## trigonal C₂OsRe₂W [#156]
ML-r2SCAN meta-GGA results
B/G: 1.52

## cubic ordered In₀.₇₅Ga₀.₂₅As [#215], substitutional chromium on the indium site, under the most favorable growth conditions for the defect
ML-r2SCAN+rVV10 with HSE06 band edges results
remark: further charges may be stable
formation energy at the VBM for charge state +1: 1.47 eV